Task: estimate the ML-r²SCAN+rVV10 result for ordered Hg0.5Cd0.5Te (P-4m2, #115).
Answer: average lattice thermal conductivity κL at room temperature without isotope scattering (Boltzmann transport equation, r2SCAN) 0.88 W/(m K)

Task: estimate the ML-r²SCAN+rVV10 with HSE06 band edges result for the TmMg(111) (Pm-3m)/GdGaO3(001) (Pnma) interface (remark: this method failed a lab check; 4f levels left out).
Answer: n-type Schottky barrier 1.68 eV